Compound; Symmetry; System; Functional; Remark; Result
monoclinic YVS₄; C2/c, #15; -; ML-HSE06; -; predicted band gap 1.80 eV
a-Zn₄₆.₃Ti₂.₄O₅₁.₂; -; -; ML-r2SCAN with HSE06's shift; "a learned potential made the glass; this method failed a lab check"; predicted Tauc optical gap 2.34 eV
hexagonal Sr₂Ir₃PtGe₄; P6₃/mcm, #193; -; ML-r²SCAN; -; formation energy from the elements -0.64 eV atom⁻¹
hexagonal W₂Co₃Ru₃; P6̄m2, #187; (101̄1) surface; ML-r²SCAN; -; specific surface energy 2.97 J/m^2
rhombohedral YbNb₃S₈; R3̄m, #166; -; ML-HSE06; -; predicted band gap 0.00 eV
BiGaWO6; P321; Cr on Ga's site; ML-r2SCAN with HSE06 band edges; further charges may be stable; (0/1−) charge transition level above the VBM 3.04 eV
hexagonal Tc(101̄0) contact on cubic YN(100); -; -; ML-r2SCAN+rVV10 with HSE06 band edges; this method failed a lab check; Φ_Bn -0.09 eV
Zr4Pd2PbSe9; R-3m; (0001) surface; an ML model of the study of adsorption in HSE06+D4 (starting from r2SCAN's structures); -; ΔE_ads(CO) at the HSE06-D4 level -0.64 eV
CuAuGe2As4; I-4; -; ML-HSE06; -; predicted band gap 0.00 eV
monoclinic La₂C₂S; C2/c, #15; (110) surface; ML-RPBE; -; DFT-RPBE adsorption energy E_ads of H -0.14 eV
R-3c AlF3(01-12) on P-1 HfZrO4(001) [baddeleyite (001)]; -; -; ML-r2SCAN+rVV10 with HSE06 band edges; -; valence band offset (film relative to the substrate) -3.28 eV
orthorhombic disodium ditungstate; Cmce, #64; (131) surface; ML-r²SCAN; -; IP 7.36 eV
LiGe2Al; P4/mmm; (112) surface; ML-r²SCAN; -; work function Φ 4.05 eV
amorphous Al47Mg29Si19Ti5 oxide; -; -; ML-r²SCAN; a learned potential made the glass; formation energy -3.03 eV atom⁻¹
triclinic InSnSiSb; P1, #1; (011̄) surface; ML-r2SCAN+rVV10; -; specific surface energy 0.75 J/m^2
triclinic C₁₁H₁₀N₄O₃; P1̄, #2; N diffusion via vacancies, ion charge: 2, path: the easiest; ML-HSE06 on a learned potential's paths; -; barrier height for migration 1.02 eV
tetragonal YIO₄; I4₁/amd, #141; (100) surface; ML-r²SCAN; -; IP 6.69 eV
tetragonal Ba₃Sc₂O₅S; P4/mmm, #123; -; ML-r²SCAN; -; static dielectric constant ε_0 24.9
trigonal La₂O₂Se(011̄1) on cubic LaN(100), coincidence cell 2; -; -; ML-r2SCAN+rVV10 with HSE06 band edges; -; valence band offset (film relative to the substrate) -1.19 eV
orthorhombic PbPr₂Si₂S₈; Pnma, #62; -; ML-HSE06; 4f levels left out; predicted band gap 3.22 eV
a-AsSbTe (atomic ratio As:Sb:Te = 11:50:39); -; -; ML-r2SCAN+rVV10; a learned potential made the glass; material density 5.93 g/cm^3
V₃Ba gate on a-Al₂O₃; -; -; ML-r²SCAN; "a learned potential made the glass; this method failed a lab check"; gate electrode EWF 3.28 eV
ZrGeTe4; Cmc21; Zr vacancy; ML-DD-RSH-CAM; further charges may be stable; (0/1−) charge transition level above the VBM 0.24 eV
FrCs3Tl2Br4F2; I-4; -; ML-r2SCAN+rVV10; -; average electron effective mass 0.85 m₀